Machine-learning estimates, not calculations

Within estimated r2SCAN, migration of interstitial As in Al2O3 (R-3c) (corundum, charge +1) is found to have a long-range migration barrier of 2.15 eV.
Vacancy-mediated barium diffusion in AlAs (F-43m) (zinc-blende, on Al's site, paired with a vacancy of Al, charge -4) was studied in ML-predicted r2SCAN, where its migration barrier equals 2.47 eV.
Within surrogate r2SCAN, substitutional N on the P sublattice diffusing with a P vacancy [-1] in GaP (zinc-blende) is found to have a migration barrier of 2.67 eV.
Within ML-r2SCAN, Ba on interstitial sites in charge state +2 in rutile SnO2 is found to have a migration barrier of 1.36 eV.
Mn_i [0] in MgO (rock-salt) was studied in estimated r2SCAN, where its migration energy equals 0.25 eV.
The In interstitial carrying total charge +1 in HfO2 (P21/c) (monoclinic) was studied in ML-estimated HSE06, where its long-range migration barrier equals 2.19 eV.
The -1 state of interstitial B atoms in Sc2O3 (Ia-3) (bixbyite) was studied in ML-HSE06, where its energy barrier for diffusion (excluding formation) equals 2.05 eV.
Within ML-estimated HSE06, the S interstitial [+2] in Si2N2O (orthorhombic) is found to have a kinetic barrier to long-range diffusion of 0.98 eV.
Cl_O with a neighbouring V_O [+1] in In2O3 (Ia-3) (bixbyite) was studied in ML-HSE06, where its migration barrier equals 2.74 eV.
Argon migration by the interstitial mechanism in InGaZnO4 (P2/m) (ordered crystalline, charge 0) was studied in ML-estimated HSE06, where its rate-limiting migration barrier equals 1.07 eV.
Interstitial Cr with charge +1 in SiO2 (P3221) (α-quartz) was studied in surrogate HSE06, where its migration enthalpy equals 0.39 eV.
Within ML-r2SCAN, Re_i(+1) in SiC (F-43m) (3C) is found to have a migration barrier of 2.24 eV.
Interstitial O diffusion in MoS2 (P63/mmc) (bulk 2H, charge 0) was studied in ML-estimated r2SCAN, where its migration barrier equals 1.36 eV.
Within surrogate HSE06, Cu on interstitial sites, q = +2 in ZnTe (F-43m) (zinc-blende) is found to have a migration energy of 0.36 eV.
Vacancy-mediated Na_C (V_C partner) in TiC (Fm-3m) (rock-salt) was studied in surrogate r2SCAN, where its rate-limiting migration barrier equals 4.63 eV.
Within estimated HSE06, substitutional As on the F sublattice diffusing with a F vacancy carrying total charge +1 in orthorhombic YF3 is found to have a long-range migration barrier of 1.27 eV.
Within surrogate HSE06, Zr_i, q = +2 in diamond is found to have a migration barrier of 2.82 eV.
The 0 state of the interstitial Be atom in zinc-blende ZnS was studied in ML-estimated r2SCAN, where its migration barrier equals 0.93 eV.
Within estimated HSE06, cobalt migration by the interstitial mechanism in LaAlO3 (R-3c) (rhombohedral, charge +1) is found to have a hopping barrier for long-range diffusion of 2.11 eV.
Migration of the vanadium interstitial in calcium difluoride (Fm-3m, #225) (fluorite-type, +5 charge state) was studied in ML-predicted r²SCAN, where its migration barrier equals 2.49 eV.
I(i) with charge -1 in ZrSiO4 (I41/amd) (zircon-type) was studied in surrogate HSE06, where its migration barrier equals 0.25 eV.
Vacancy-assisted Co on Ge sites (with V_Ge) with charge -1 in Ge (diamond-cubic) was studied in ML-predicted r2SCAN, where its migration enthalpy equals 1.03 eV.
The interstitial Ta atom with charge +2 in TiO2 (anatase) was studied in estimated HSE06, where its rate-limiting migration barrier equals 1.67 eV.
Within ML-r2SCAN, K_Ta with a neighbouring V_Ta in bcc Ta is found to have a migration barrier of 1.39 eV.
Within ML-estimated r2SCAN, vacancy-mediated Ta diffusion in Pt (Fm-3m) (fcc, on Pt's site, paired with a vacancy of Pt) is found to have a hopping barrier for long-range diffusion of 1.42 eV.
Within ML-estimated r2SCAN, interstitial Y diffusion in InP (F-43m) (zinc-blende, charge +3) is found to have a migration enthalpy of 1.54 eV.
Diffusing W interstitials carrying total charge +3 in CdTe (zinc-blende) was studied in ML-predicted r2SCAN, where its migration enthalpy equals 1.19 eV.
Within ML-predicted r2SCAN, Sb_i in the +1 charge state in HfSiO4 (I41/amd) (zircon-type) is found to have a migration barrier of 0.51 eV.
Co atom at an interstitial site with charge +1 in monoclinic ZrO2 was studied in surrogate r2SCAN, where its migration barrier equals 2.81 eV.
Within ML-r2SCAN, mobile interstitial B [+1] in Cu2O (cuprite) is found to have a migration barrier of 0.98 eV.
Within ML-estimated r2SCAN, Mo in interstitial configuration carrying total charge 0 in WSe2 (P63/mmc) (bulk 2H) is found to have a migration barrier of 1.51 eV.
Within ML-predicted HSE06, diffusing Co interstitials carrying total charge +3 in GeO2 (P42/mnm) (rutile) is found to have a migration barrier of 2.06 eV.